Learned estimates of DFT results:

We ran ML-r2SCAN+rVV10 with HSE06 band edges on SrO(001) covered by Ti(0001) and found that its electron barrier is 0.54 eV.
We ran ML-r2SCAN+rVV10 on a cubic YIr2(100)/cubic CdS(111)B junction, fit 3 (remark: this method failed a lab check) and found that its work of separation is 2.81 J/m².